# Learned estimates of DFT results (not simulated directly)

compound	space group	theory	remark	result
Y solute in Ni at 400 K	-	ML-DFT-r2SCAN	-	grain-boundary segregation free energy ΔG<sub>seg</sub> -1.69 eV
Zn<sub>3</sub>Te<sub>2</sub>Cl<sub>2</sub>	I2<sub>1</sub>3, #199	ML-r2SCAN and r2SCAN+rVV10	-	ε<sub>s</sub> 9.3
Sr2LaBiO6	R-3	ML-r2SCANh	without LO-TO splitting	highest-frequency Γ mode without LO–TO splitting 651 1/cm
Na<sub>2</sub>(CS<sub>3</sub>)(C<sub>3</sub>)	Pmn2<sub>1</sub>, #31	ML-DFT-HSE06	-	estimated energy gap 3.08 eV
Si(100) (Fd-3m) on a Bi<sub>2</sub>Te<sub>2</sub>Se(0001) (R-3m) substrate	-	ML-r2SCAN+rVV10	this method failed a lab check	ideal work of separation (W<sub>sep</sub>) 0.71 J/m2
Rh<sub>2</sub>HfSi (011)	Cmcm, #63	ML-DFT-r2SCAN	-	γ<sub>surf</sub> 2.14 J/m2
amorphous Ta75B20Tb5 oxide	-	ML-r2SCAN+rVV10	a learned potential made the glass	volumetric mass density 6.72 g/cc
HfSiO<sub>4</sub> with an AuMo overlayer	-	ML-DFT-r2SCAN	a learned potential made the glass	work of separation W<sub>sep</sub> without relaxation 0.51 J/m2